Surrogate-model predictions

[ML-estimated r2SCAN+rVV10] MgV2O6 (001) (C2/m) covered by NiS (10-11) (R3m) (remark: this method failed a lab check: work of separation): work of separation = 0.59 J/m²
[ML-estimated r2SCAN+rVV10] MgS (100) (Fm-3m) covered by Pd4S (110) (P-421c) (remark: this method failed a lab check: work of separation): work of separation = 1.46 J/m²
[ML-estimated r2SCAN+rVV10] Dy (0001) (P63/mmc) covered by Tm (0001) (P63/mmc): work of separation = 2.4 J/m²
[ML-estimated r2SCAN+rVV10] Pm-3m TiRu(100) on Fm-3m SrCl2(111) (remark: this method failed a lab check: work of separation): work of separation = 0.75 J/m²
[ML-estimated r2SCAN+rVV10] NbN (100) (Fm-3m) covered by Er (10-11) (P63/mmc): work of separation = 2.99 J/m²
[ML-estimated r2SCAN+rVV10] LaScO3 (001) (Pnma) covered by PdTe (10-10) (P63/mmc) (remark: this method failed a lab check: work of separation): work of separation = 0.76 J/m²
[ML-estimated r2SCAN+rVV10] SnO2 (100) (P42/mnm) covered by RhTe (10-10) (P63/mmc) (remark: this method failed a lab check: work of separation): work of separation = 0.41 J/m²
[ML-estimated r2SCAN+rVV10] Ti3Se4 (11-20) (P63/m) covered by Cu (100) (Fm-3m): work of separation = 1.09 J/m²
[ML-estimated r2SCAN+rVV10] Pm-3m K3OI(110) on P2/c InTaO4(110): work of separation = 0.76 J/m²
[ML-estimated r2SCAN+rVV10] V2B3 (010) (Cmcm) covered by AlB2 (10-12) (P6/mmm): work of separation = 5 J/m²
[ML-estimated r2SCAN+rVV10] InTe (111) (Fm-3m) covered by Pm (0001) (P63/mmc): work of separation = 2.2 J/m²
[ML-estimated r2SCAN+rVV10] Ni3P (110) (I-4) covered by Pb (110) (Fm-3m): work of separation = 1.62 J/m²
[ML-estimated r2SCAN+rVV10] BaTiF6 (10-10) (R-3m) covered by Cr2AlC (0001) (P63/mmc) (remark: this method failed a lab check: work of separation): work of separation = 0.82 J/m²
[ML-estimated r2SCAN+rVV10] Zn (0001) (P63/mmc) covered by Ti5Si4 (100) (P41212): work of separation = 2.48 J/m²
[ML-estimated r2SCAN+rVV10] AgAlSe2 (101) (I-42d) covered by Ir (100) (Fm-3m) (remark: this method failed a lab check: work of separation): work of separation = 2.41 J/m²
[ML-estimated r2SCAN+rVV10] Fd-3m PrPt2(100) on Fm-3m Pt(100): work of separation = 4.33 J/m²
[ML-estimated r2SCAN+rVV10] W (111) (Pm-3n) covered by CoGa (111) (Pm-3m): work of separation = 6.4 J/m²
[ML-estimated r2SCAN+rVV10] V2GaC (10-10) (P63/mmc) covered by TbHg (100) (Pm-3m): work of separation = 2.56 J/m²
[ML-estimated r2SCAN+rVV10] Ba2SnO4 (001) (I4/mmm) covered by PdTe (10-10) (P63/mmc) (remark: this method failed a lab check: work of separation): work of separation = 0.52 J/m²
[ML-estimated r2SCAN+rVV10] BaH2 (100) (Pnma) covered by PtSe2 (0001) (P-3m1) (remark: this method failed a lab check: work of separation): work of separation = 0.53 J/m²
[ML-estimated r2SCAN+rVV10] Fm-3m CaTe(100) on I41/amd HfSiO4(110): work of separation = 0.51 J/m²
[ML-estimated r2SCAN+rVV10] Ru (0001) (P63/mmc) covered by TiAl (001) (P4/mmm): work of separation = 5.72 J/m²
[ML-estimated r2SCAN+rVV10] A-type sesquioxide-structured La2O3 (0001) with a Zn (0001) overlayer (remark: this method failed a lab check: a work of adhesion's change between two substrates): work of separation = 0.62 J/m²
[ML-estimated r2SCAN+rVV10] Pm-3m NdZn(111) on P-31c Ti3O(0001): work of separation = 3.27 J/m²